Output of a DFT surrogate:

a-B<sub>2</sub>Ti<sub>2</sub>O<sub>7</sub>/SiGe<sub>3</sub> insulator-semiconductor interface
functional: ML-r2SCAN with hybrid band edges
remark: a learned potential made the glass; this method failed a lab check
electron tunneling barrier: 1.3 eV

silicon-phosphorus-carbon-hydrogen glass (14 at.% Si, 13 at.% P, 47 at.% C and 26 at.% H, density 1.893 g/cm³)
functional: ML-r2SCAN+rVV10
remark: a learned potential made the glass
energy of formation from the elements: 0.2 eV per atom

ZnAl<sub>2</sub>O<sub>4</sub> (space group Fd-3m)
functional: ML-hybrid DFT (HSE06)
remark: without LO-TO splitting
ω<sub>max</sub>(Γ): 779 cm-1

TiAl(101) bonded to SrO-terminated cubic perovskite-type SrTiO<sub>3</sub>(001)
functional: ML-r2SCAN+rVV10 with HSE06 band edges
n-type SBH: 0.0 eV